| compound | symmetry | functional | Δn at 589 nm |
|---|---|---|---|
| Sc2PuO6 (scandium plutonium oxide) | Immm | ML-r2SCAN shifted to the HSE06 gap | 0.67 |
| CsRbGeSe3 | Pm | ML-r2SCAN+rVV10 shifted to the HSE06 gap | 0.200 |